Estimated by a model fitted to DFT

tetragonal ZrO₂(100) on BaSb₂O₆(101̄2)
functional: ML-r2SCAN+rVV10
work of separation: 1.98 J/m²

SrTe(100) on Li₂CN₂(101)
functional: ML-r2SCAN+rVV10
work of separation: 0.53 J/m²

WC(101̄0) on HoAs(100)
functional: ML-r2SCAN+rVV10
work of separation: 2.13 J/m²

Cu₃Au(100) on YbHg(110)
functional: ML-r2SCAN+rVV10
work of separation: 2.6 J/m²

Dy(0001) on Ta₂O₅(100)
functional: ML-r2SCAN+rVV10
remark: this method failed a lab check: work of separation
work of separation: 2.61 J/m²

NiSb(101̄1) on TiSi₂(001) (Cmcm)
functional: ML-r2SCAN+rVV10
work of separation: 2.87 J/m²

Ru(101̄0) on BaMg₂Bi₂(0001)
functional: ML-r2SCAN+rVV10
remark: this method failed a lab check: work of separation
work of separation: 2.49 J/m²

Sr(001)/CaWO₄(001)
functional: ML-r2SCAN+rVV10
remark: this method failed a lab check: a work of adhesion's change between two substrates
work of separation: 0.96 J/m²

Ag₂GeS₃(100) on Hf₂N₂S(0001)
functional: ML-r2SCAN+rVV10
work of separation: 0.48 J/m²

AuSn(0001) on V(110)
functional: ML-r2SCAN+rVV10
work of separation: 3.29 J/m²

Cu(100) on tetragonal ZrO₂(100)
functional: ML-r2SCAN+rVV10
remark: this method failed a lab check: work of separation
work of separation: 1.13 J/m²

P4/mbm V3B2(201) on Fm-3m AgBr(100)
functional: ML-r2SCAN+rVV10
remark: this method failed a lab check: work of separation
work of separation: 1.75 J/m²

R-3c Ga2O3(01-12) on C2/c Ta2O5(110)
functional: ML-r2SCAN+rVV10
work of separation: 1.24 J/m²

ScB₁₂(111) on WB₂(0001)
functional: ML-r2SCAN+rVV10
work of separation: 8.59 J/m²

W₂C(010) on Zr(0001)
functional: ML-r2SCAN+rVV10
work of separation: 5.14 J/m²

Sr(001)/Ti-terminated Ti₂GaC(0001)
functional: ML-r2SCAN+rVV10
remark: this method has passed no lab check, and failed one on pairs that react
work of separation: 1.67 J/m²

NbIr(100) on HgCdO₂(111̄)
functional: ML-r2SCAN+rVV10
remark: this method failed a lab check: work of separation
work of separation: 4.1 J/m²

Ni₃P(110) on CrSb(101̄0)
functional: ML-r2SCAN+rVV10
work of separation: 1.84 J/m²

NbPd₃(101) on Cu₂GeTe₃(010)
functional: ML-r2SCAN+rVV10
work of separation: 2.6 J/m²

TiAl(101) on Fe₂B(101)
functional: ML-r2SCAN+rVV10
work of separation: 4.44 J/m²

MgB₂(101̄1) on LaZn(110)
functional: ML-r2SCAN+rVV10
work of separation: 2.21 J/m²

C2/m Nb6C5(021) on Pm-3m ScPt(110)
functional: ML-r2SCAN+rVV10
work of separation: 3.1 J/m²

NiSi₂(110) on Mg₂Sn(110)
functional: ML-r2SCAN+rVV10
remark: this method failed a lab check: work of separation
work of separation: 1.43 J/m²

P-6m2 TaN(10-10) on Fm-3m PtIn2(110)
functional: ML-r2SCAN+rVV10
work of separation: 1.28 J/m²